Compound & Space group & Method & Remark & Result \\
\hline
non-crystalline S35Sb65 & - & ML-HSE06 & a learned potential made the glass & estimated gap without tail states 1.45 eV \\
KN3 & R-3m & ML-r²SCAN & - & electronic permittivity 2.24 \\
CsHfAsOF6 & P3m1 & ML-r2SCAN+rVV10 & - & estimated band gap 5.46 eV \\
Rb4U3S10 & I4/mmm & ML-HSE06 & - & estimated band gap 0.39 eV \\